Sc2SnSe4 (R-3m) by ML-HSE06 → estimated band gap 1.29 eV
(021) CrPd2Cu2 surface (C2/m, no. 12) by ML-r2SCAN → adsorption energy of H2O by r2SCAN -0.65 eV
(111) YAu3O3 surface (P1, no. 1) by ML-RPBE → adsorption energy of Cl by RPBE -0.53 eV
junction between GaAsSb (Sb content 75%) and InAsSb (Sb content 50%), coherently strained to (001)-oriented InP by ML-HSE06+SOC (remark: this method failed a lab check) → electron barrier from the first layer into the second -0.48 eV
InP3/Cd2SeTe(110) interface by ML-r2SCAN → interface energy 0.74 J/m²
melt-quenched amorphous Si0.52Ta0.31Sr0.12Ti0.05O1.15N0.59 by an ML model of a learned potential → density 4.72 g/cm³
MgGa2SnN4 (Cmc21, no. 36) by ML-r2SCAN → shear modulus 86 GPa
CuI bilayer by ML-r2SCAN+rVV10 (remark: this method failed a lab check) → work of separation 0.255 J/m²
ScNbO4 (scandium niobate) (I41/a, no. 88) by ML-r2SCAN0 → formation energy -3.40 eV/atom
YCa(OH)3Cl2 (P21/m, no. 11) by ML-HSE06+D3 → formation energy -2.31 eV/atom
single-layer α-In2Se3 (tetrahedral In down) contacted by Nb(110) by ML-r2SCAN+rVV10 with HSE06 band edges (remark: this method failed a lab check) → electron barrier 0.49 eV
Fm-3m LaN(100) on I4/mmm Ba4Sb2O(001) by ML-r2SCAN+rVV10 (remark: this method failed a lab check) → work of separation 0.57 J/m²
melt-quenched amorphous HfO2-P2O5-BaO (molar ratio 79.6:10.5:9.9) by ML-r2SCAN+rVV10 (remark: a learned potential made the glass) → formation energy -3.47 eV/atom
melt-quenched amorphous Sb53Y47 by ML-r2SCAN+rVV10 (remark: a learned potential made the glass) → Young's modulus 55 GPa
BaTeO2(SO4) (P21/c, no. 14) by ML-r2SCAN → shear modulus 20.8 GPa
Cs2S5 (P212121), (001) surface by ML-r2SCAN+rVV10 → ionization energy 4.17 eV
Os(0001) on Ti-ended Ti2AlC(0001) (211 MAX structure) by ML-r2SCAN+rVV10 (remark: this method failed a lab check) → work of separation 6.13 J/m²
C16H13N3O4 (P-1), (111) surface by ML-r2SCAN+rVV10 → surface energy 0.14 J/m2
InSiSbO6 (P42nm) by ML-r2SCAN → hole mass 1.53 m_e
monolayer MoTe2 on ZrSiTe by ML-r2SCAN+rVV10 with HSE06 band edges (remark: this method failed a lab check) → electron barrier 1.17 eV
CaMgBeAl2N4 (P2/m, no. 10) by ML-HSE06 → static dielectric constant 14.4
(10-12) CaRh4B surface (P6/mmm, no. 191) by ML-RPBE → adsorption energy of CO by RPBE -2.19 eV
Ca2RhGa3 (R-3m) by ML-PBEsol → phonon-limited resistivity at 300 K 20.6 μΩ cm
Ca3FeRhReO9 (P3m1) by ML-r2SCAN → bulk modulus 166 GPa